Estimated by a model fitted to DFT

{"compound": "ZrSi2-type HfGe2(010)/bcc Ta(110) stack", "method": "surrogate r2SCAN+rVV10", "work of separation (WoS) [J/m2]": 4.58}
{"compound": "orthorhombic Ni2Ge(101)/fcc Pd(100) stack", "method": "surrogate r2SCAN+rVV10", "work of separation (WoS) [J/m2]": 3.65}
{"compound": "Ce(111) on Ta-ended Ta2B(001) (CuAl2 structure)", "method": "surrogate r2SCAN+rVV10", "remark": "this method has passed no lab check, and failed one on pairs that react", "interfacial cleavage energy [J/m2]": 3.13}
{"compound": "C15 HfMo2(111)/monoclinic Ga4GeO8(20-1) stack", "method": "surrogate r2SCAN+rVV10", "remark": "this method failed a lab check: work of separation", "work of separation (WoS) [J/m2]": 1.56}
{"compound": "tetragonal LaOCl(001)/tetragonal Cs2HgO2(110) stack", "method": "surrogate r2SCAN+rVV10", "work of separation (WoS) [J/m2]": 0.21}
{"compound": "cubic ScAl3(100)/cubic SiC2N4(100) stack", "method": "surrogate r2SCAN+rVV10", "remark": "this method failed a lab check: work of separation", "work of separation (WoS) [J/m2]": 1.87}
{"compound": "CaCu5-type YCo5(11-21)/SiC(110) (F-43m) stack", "method": "surrogate r2SCAN+rVV10", "remark": "this method failed a lab check: work of separation", "work of separation (WoS) [J/m2]": 3.65}
{"compound": "hexagonal Hf2S(0001)/orthorhombic CrB(010) stack", "method": "surrogate r2SCAN+rVV10", "work of separation (WoS) [J/m2]": 5.37}
{"compound": "L12 NbIr3(111)/α-Ti3AlC2(0001) stack", "method": "surrogate r2SCAN+rVV10", "work of separation (WoS) [J/m2]": 5.55}
{"compound": "cubic V3Sb(110)/monoclinic ZnWO4(010) stack", "method": "surrogate r2SCAN+rVV10", "remark": "this method failed a lab check: work of separation", "work of separation (WoS) [J/m2]": 2.42}
{"compound": "antifluorite Rh2P(110)/cubic K2SnCl6(110) stack", "method": "surrogate r2SCAN+rVV10", "remark": "this method failed a lab check: work of separation", "work of separation (WoS) [J/m2]": 0.67}
{"compound": "cubic Ge(110)/orthorhombic CaZrO3(100) stack", "method": "surrogate r2SCAN+rVV10", "work of separation (WoS) [J/m2]": 1.37}
{"compound": "ferroelectric orthorhombic ZrO2(110)/rhombohedral B(01-12) stack", "method": "surrogate r2SCAN+rVV10", "work of separation (WoS) [J/m2]": 3.21}
{"compound": "anti-Ruddlesden-Popper Ca4P2O(101)/hexagonal PbI2(0001) stack", "method": "surrogate r2SCAN+rVV10", "work of separation (WoS) [J/m2]": 0.41}
{"compound": "marcasite-type CuSe2(101)/orthorhombic Ag3Sn(001) stack", "method": "surrogate r2SCAN+rVV10", "work of separation (WoS) [J/m2]": 0.87}
{"compound": "Fd-3m LaPt2(110) on Pnma SrSnO3(001)", "method": "surrogate r2SCAN+rVV10", "remark": "this method failed a lab check: work of separation", "work of separation (WoS) [J/m2]": 2.53}